# Machine-learning estimates for real and hypothetical materials (not calculations)

According to ML-r2SCAN+rVV10 with HSE06 band edges, cobalt replacing lead in lead(II) telluride (space group Fm-3m) (in the growth that favours it most) (remark: further charges may be stable) has a formation energy with Fermi level in mid gap of 1.09 eV.

At the ML-r2SCAN+rVV10 with HSE06 band edges level, Pt3Sn(111) on CaSnO3(001) (orthorhombic perovskite structure) shows an electron barrier of 1.31 eV.

According to ML-r2SCAN+rVV10, amorphous Mo89Al11 oxide (remark: a learned potential made the glass) has a Young's modulus of 41.7 GPa.

According to ML-r2SCAN with HSE06 band edges, a tin vacancy defect in SnZnAsP (space group Cc) (in the growth that favours it most) (remark: further charges may be stable) has a formation energy with Fermi level in mid gap of 1.84 eV.